Estimated by a model fitted to DFT

cubic Na(110) grown on monoclinic CaAl<sub>4</sub>O<sub>7</sub>(100) by ML-r2SCAN+rVV10 (remark: this method failed a lab check: work of separation) → work per unit area to separate the interface into two free surfaces 0.7 J m⁻²
rhombohedral InSe(0001) grown on trigonal BaMg<sub>2</sub>Sb<sub>2</sub>(0001) by ML-r2SCAN+rVV10 → work per unit area to separate the interface into two free surfaces 0.3 J m⁻²
P21/c MoO2(10-1) on R-3m SrSn2As2(0001) by ML-r2SCAN+rVV10 → work per unit area to separate the interface into two free surfaces 0.4 J m⁻²
Pnma LaLuO3(100) on Cmc21 BaZnF4(010) by ML-r2SCAN+rVV10 → work per unit area to separate the interface into two free surfaces 1 J m⁻²
orthorhombic SrSn(010) grown on cubic Rb<sub>2</sub>Se(110) by ML-r2SCAN+rVV10 (remark: this method failed a lab check: work of separation) → work per unit area to separate the interface into two free surfaces 0.4 J m⁻²
hexagonal CoSn(10-10) grown on tetragonal LaOF(001) by ML-r2SCAN+rVV10 (remark: this method failed a lab check: work of separation) → work per unit area to separate the interface into two free surfaces 1 J m⁻²
Pm-3m TmTl(100) on I-42d CuInS2(101) by ML-r2SCAN+rVV10 (remark: this method failed a lab check: work of separation) → work per unit area to separate the interface into two free surfaces 2.8 J m⁻²
orthorhombic ZrSi(010) grown on cubic LaRu<sub>2</sub>(110) by ML-r2SCAN+rVV10 → work per unit area to separate the interface into two free surfaces 3.6 J m⁻²
cubic CuAu<sub>3</sub>(110) grown on orthorhombic Pb<sub>3</sub>O<sub>4</sub>(100) by ML-r2SCAN+rVV10 (remark: this method failed a lab check: work of separation) → work per unit area to separate the interface into two free surfaces 1.1 J m⁻²
rhombohedral RbLuSe<sub>2</sub>(10-14) grown on rhombohedral GaF<sub>3</sub>(0001) by ML-r2SCAN+rVV10 → work per unit area to separate the interface into two free surfaces 0.7 J m⁻²
orthorhombic BaPd(010) grown on rhombohedral Ba<sub>2</sub>NF(10-14) by ML-r2SCAN+rVV10 (remark: this method failed a lab check: work of separation) → work per unit area to separate the interface into two free surfaces 0.5 J m⁻²
Tl(0001)/RuSi(110) stack by ML-r2SCAN+rVV10 (remark: this method has passed no lab check, and failed one on pairs that react) → reversible work per unit area to separate the interface into two free surfaces 1.4 J m⁻²
cubic Co<sub>2</sub>MnAl(111) grown on cubic Ag(111) by ML-r2SCAN+rVV10 → work per unit area to separate the interface into two free surfaces 2.9 J m⁻²
hexagonal Sc<sub>5</sub>Si<sub>3</sub>(0001) grown on tetragonal In(101) by ML-r2SCAN+rVV10 → work per unit area to separate the interface into two free surfaces 2 J m⁻²
orthorhombic W<sub>2</sub>C(101) grown on cubic CsAu(110) by ML-r2SCAN+rVV10 (remark: this method failed a lab check: work of separation) → work per unit area to separate the interface into two free surfaces 1.5 J m⁻²
cubic LuMg(100) grown on orthorhombic Ti<sub>9</sub>Se<sub>2</sub>(100) by ML-r2SCAN+rVV10 → work per unit area to separate the interface into two free surfaces 2.9 J m⁻²
cubic LuPd(100) grown on cubic LaSn<sub>3</sub>(100) by ML-r2SCAN+rVV10 → work per unit area to separate the interface into two free surfaces 3 J m⁻²
P-6m2 NbN(10-10) on F-43m InP(100) by ML-r2SCAN+rVV10 (remark: this method failed a lab check: work of separation) → work per unit area to separate the interface into two free surfaces 1.2 J m⁻²
P42/mnm SnO2(100) on Pnma LaScO3(100) by ML-r2SCAN+rVV10 → work per unit area to separate the interface into two free surfaces 2.4 J m⁻²
Pnma GdGaO3(100) on P-4m2 Si3Ge(112) [diamond structure (110)] by ML-r2SCAN+rVV10 → work per unit area to separate the interface into two free surfaces 2 J m⁻²
cubic TlBr(110) grown on rhombohedral Ge<sub>4</sub>As<sub>2</sub>Te<sub>7</sub>(0001) by ML-r2SCAN+rVV10 → work per unit area to separate the interface into two free surfaces 0.3 J m⁻²
cubic CoSi<sub>2</sub>(110) grown on tetragonal W<sub>2</sub>B(101) by ML-r2SCAN+rVV10 → work per unit area to separate the interface into two free surfaces 4.4 J m⁻²
Pm-3m ScAl3(110) on I4/mmm WSi2(001) by ML-r2SCAN+rVV10 → work per unit area to separate the interface into two free surfaces 2.9 J m⁻²
monoclinic NbSb<sub>2</sub>(20-1) grown on hexagonal Ti(0001) by ML-r2SCAN+rVV10 → work per unit area to separate the interface into two free surfaces 3 J m⁻²